Rough figures, taken from calculations and perturbed at random.

[approximate DFT-r2SCAN] The peak energy of the highest guest-atom jump for nitrogen-vacancy-assisted migration of nitrogen-site fluorine in cubic TiN (Fm-3m, rock-salt) is 1.79 eV.
In the case of diffusion of interstitial gold in tetragonal SnO2 (P4_2/mnm, rutile, q = +1), the barrier to migration in the [0 0 1] direction from approximate DFT-HSE06 is about 0.03 eV.
Approximate r²SCAN with HSE06 band edges predicts the p-type SBH for MoPt2Si3 on CdZnTe2(110) (remark: this method failed its lab check) to be about 0.70 eV.
Using approximate DFT-r2SCAN, we find that the grain boundary segregation energy for the lowest-energy site for Ag with Li in solid solution (500 K) is about -0.3 eV.
The predicted segregation energy E_seg from the Si0.75Ge0.25 interior for the Si0.75Ge0.25/Si(110) heterojunction with O incorporated interstitially at the interface (1.19×10¹⁴ per cm²) (remark: the alloy is an ordered stand-in), using approximate DFT-r2SCAN, is -0.01 eV.
In the approximate DFT-HSE06 description of Sn on Si's site next to interstitial Na in alpha-quartz SiO2 (P3221) (remark: the host may rearrange around Sn_Si–Na_i(-1)), the (0/−1) thermodynamic transition level below the conduction band edge is about 2.82 eV.
Property: ideal work of separation (W_sep); system: P4/nmm LaCuOS(102) deposited on Cc Cu2GeSe3(010); approximate r²SCAN+rVV10 value: 1.53 J/m2.
For reference, the approximate PBE0 pairing energy (O_N[+1] + H_i[+1] -> (O_N–H_i)[+2], isolated defects minus complex) for the oxygen-hydrogen pair (O_N–H_i) in wurtzite AlN is -0.23 eV.
If approximate DFT-r2SCAN is used for Pb substituting for Ge or Si at the Si0.5Ge0.5/Si(111) heterointerface (0.65×10¹⁴ per cm²) (remark: the alloy is an ordered stand-in), the resulting change in ΔE_v and ΔE_c (Si0.5Ge0.5 − Si) is 0.02 eV.
Note on a Σ17(530) grain boundary in Cu with substitutional S at the tight site: grain boundary segregation energy per defect with approximate DFT-r2SCAN is -0.9 eV.
When Pb in place of Ge or Si at the interface of Si0.5Ge0.5 on Si(111) (1.95×10¹⁴ per cm²) (remark: the alloy is an ordered stand-in) is treated with approximate DFT-HSE06, the energy of segregation from the silicon interior to the interface is about 0.0 eV.
We consider RhSn/GaP(100) (remark: this method failed its lab check), for which the approximate r²SCAN with HSE06 band edges n-type SBH is 1.48 eV.
